Output of a DFT surrogate for possibly hypothetical materials (not calculations)

At the ML model of the study of a defect (r²SCAN+rVV10, against HSE06's band edges) level, interstitial H in MgP2 (Pna21) (remark: further charges may be stable) shows an E_f(defect) at E_F = (E_V + E_C)/2 for the most favorable chemical potentials of 1.6 eV.
According to ML-r²SCAN+rVV10 with HSE06 band edges, the V_Bi defect in BiSbSe3 (R3m, No. 160) (in the growth that favours it most) (remark: further charges may be stable) has a midgap formation energy of 0.3 eV.
At the ML-r²SCAN with HSE06 band edges level, the F_O defect in zinc orthostannate (Zn2SnO4) (Cmmm, No. 65) (in the growth that favours it most) (remark: further charges may be stable) shows a midgap formation energy of -1.0 eV.
According to ML-r²SCAN with HSE06 band edges, the N_O defect in ordered Sr0.2Ca0.8O (C2/m, No. 12) (in the growth that favours it most) (remark: further charges may be stable) has a midgap formation energy of 1.0 eV.
According to ML-r²SCAN with HSE06 band edges, the Zr_i defect in Ca2Zr7O16 (R-3, No. 148) (in the growth that favours it most) (remark: further charges may be stable) has a midgap formation energy of -0.3 eV.
At the ML-r²SCAN+rVV10 with HSE06 band edges level, the V_Be defect in BeZnSn2As4 (I-4, No. 82) (in the growth that favours it most) (remark: further charges may be stable) shows a midgap formation energy of 1.2 eV.
At the ML model of the study of a defect (r²SCAN, against HSE06's band edges) level, the Ag_Ca defect in calcium gallate (CaGa2O4) (Pnma, No. 62) (remark: further charges may be stable) shows an E_f(defect) at E_F = (E_V + E_C)/2 for the most favorable chemical potentials of 0.9 eV.
At the ML model of the study of a defect (r²SCAN, against HSE06's band edges) level, Zr on Sc's site in YSc3O6 (Ia-3) (remark: further charges may be stable) shows an E_f(defect) at E_F = (E_V + E_C)/2 for the most favorable chemical potentials of -1.6 eV.